Surrogate-model predictions

formula, method, remark, result
cubic Ir3Ge7(100) on top of rhombohedral KPrS2(10-14), ML-r2SCAN+rVV10, this method failed a lab check: work of separation, interface separation energy 0.88 J m-2
Pm-3m LaPb3(100) on Fm-3m ZrN(100), ML-r2SCAN+rVV10, -, interface separation energy 1.31 J m-2
Sn(100) on top of Co2Si-type Ni2Si(100), ML-r2SCAN+rVV10, "this method has passed no lab check, and failed one on pairs that react", work of interfacial separation per unit area 2.12 J m-2
cubic Pt(111) on top of tetragonal BaTiO3(100), ML-r2SCAN+rVV10, this method failed a lab check: work of separation, interface separation energy 1.5 J m-2